Surrogate-model predictions

We ran ML-estimated r²SCAN+rVV10 on tetragonal Hf2Si(001) on β′-TaRu(101) and found that its work of separation is 4.25 J/m2.
We ran ML-estimated r²SCAN+rVV10 on fcc Al(111) on orthorhombic Cu3Sn(100) and found that its work of separation is 2.34 J/m2.
We ran ML-estimated r²SCAN+rVV10 on orthorhombic TiSi(210) on trirutile Bi2MgO6(100) (remark: this method failed a lab check: work of separation) and found that its work of separation is 4.45 J/m2.
When Pnma ZrPtGe(100) on P-3m1 Sm2O2S(01-11) is calculated with ML-estimated r²SCAN+rVV10 (remark: this method failed a lab check: work of separation), the work of separation is 2.14 J/m2.
When P63/mmc Co(0001) on I-43d Sc4C3(110) is calculated with ML-estimated r²SCAN+rVV10 (remark: this method failed a lab check: work of separation), the work of separation is 2.99 J/m2.
We ran ML-estimated r²SCAN+rVV10 on tetragonal Hf3Te2(001) on cubic PtP2(100) (remark: this method failed a lab check: work of separation) and found that its work of separation is 0.54 J/m2.
We ran ML-estimated r²SCAN+rVV10 on cubic ZrC(100) on L12 ScRh3(111) and found that its work of separation is 2.95 J/m2.
When A15 Nb3Te(110) on cubic BaSnO3(110) is calculated with ML-estimated r²SCAN+rVV10 (remark: this method failed a lab check: work of separation), the work of separation is 3.32 J/m2.
When MAX-phase V2GaC(0001) on WC-type ZrTe(10-10) is calculated with ML-estimated r²SCAN+rVV10, the work of separation is 2.3 J/m2.
We ran ML-estimated r²SCAN+rVV10 on orthorhombic Bi2S3(100) on γ-AgI(110) and found that its work of separation is 0.28 J/m2.
We ran ML-estimated r²SCAN+rVV10 on P63/mmc Tl(10-11) on Cmcm Hf3AlN(010) and found that its work of separation is 2.37 J/m2.
When cubic MgSe2(110) on monoclinic Cu2GeS3(010) is calculated with ML-estimated r²SCAN+rVV10, the work of separation is 0.62 J/m2.
We ran ML-estimated r²SCAN+rVV10 on rutile RuO2(100) on triclinic CaGe2O5(010) (remark: this method failed a lab check: work of separation) and found that its work of separation is 1.25 J/m2.
When I4/mcm Hf2Si(101) on P6/mmm ThNi2(10-11) is calculated with ML-estimated r²SCAN+rVV10, the work of separation is 3.41 J/m2.
When fcc Ni(111) on cubic BaSnO3(100) is calculated with ML-estimated r²SCAN+rVV10 (remark: this method failed a lab check: work of separation), the work of separation is 1.88 J/m2.
We ran ML-estimated r²SCAN+rVV10 on cubic LaSn3(110) on hexagonal Cr2AlC(0001) and found that its work of separation is 3.16 J/m2.
When C2/m TaSb2(10-1) on I4/mmm TiAl3(101) is calculated with ML-estimated r²SCAN+rVV10, the work of separation is 2.29 J/m2.
We ran ML-estimated r²SCAN+rVV10 on hcp Er(0001) on rhombohedral RbTbSe2(10-14) (remark: this method failed a lab check: work of separation) and found that its work of separation is 1.3 J/m2.
We ran ML-estimated r²SCAN+rVV10 on Pm-3n Nb3Au(100) on C2221 Y3TaO7(100) (remark: this method failed a lab check: work of separation) and found that its work of separation is 1.97 J/m2.
We ran ML-estimated r²SCAN+rVV10 on cubic CdSe(110) on monoclinic BaBiO3(111) and found that its work of separation is 0.77 J/m2.
When bcc Nb(111) on cubic K2O(111) is calculated with ML-estimated r²SCAN+rVV10 (remark: this method failed a lab check: work of separation), the work of separation is 2.09 J/m2.
When tetragonal Mo3B2(110) on cubic PbSe(110) is calculated with ML-estimated r²SCAN+rVV10 (remark: this method failed a lab check: work of separation), the work of separation is 2.24 J/m2.
We ran ML-estimated r²SCAN+rVV10 on P63/m Nb3Se4(11-20) on P63mc CdSe(10-10) (remark: this method failed a lab check: work of separation) and found that its work of separation is 0.55 J/m2.
We ran ML-estimated r²SCAN+rVV10 on tetragonal TaP(101) on cubic Fe3O4(110) and found that its work of separation is 2.63 J/m2.
When P-31c Ti6O(0001) on P-3m1 Tm2O2S(0001) is calculated with ML-estimated r²SCAN+rVV10 (remark: this method failed a lab check: work of separation), the work of separation is 2.9 J/m2.
We ran ML-estimated r²SCAN+rVV10 on orthorhombic V3B4(110) on cubic PbS(100) (remark: this method failed a lab check: work of separation) and found that its work of separation is 1.71 J/m2.
When tetragonal TaMoN(001) on cubic BeS(100) is calculated with ML-estimated r²SCAN+rVV10 (remark: this method failed a lab check: work of separation), the work of separation is 1.37 J/m2.
When β-Mo2N(001) on hexagonal ZrB2(10-11) is calculated with ML-estimated r²SCAN+rVV10, the work of separation is 3.76 J/m2.
When a Zn(0001)/KMgF3(110) stack is calculated with ML-estimated r²SCAN+rVV10 (remark: this method failed a lab check: a work of adhesion's change between two substrates), the work of separation is 0.36 J/m2.
When rhombohedral Ni3Se2(10-11) on fcc Ni(111) is calculated with ML-estimated r²SCAN+rVV10, the work of separation is 2.45 J/m2.
When Fm-3m NiSi2(111) on Pn-3m SiC2N4(110) is calculated with ML-estimated r²SCAN+rVV10 (remark: this method failed a lab check: work of separation), the work of separation is 0.58 J/m2.
We ran ML-estimated r²SCAN+rVV10 on Fm-3m Ir(111) on Fd-3m Lu2Sn2O7(110) (remark: this method failed a lab check: work of separation) and found that its work of separation is 1.34 J/m2.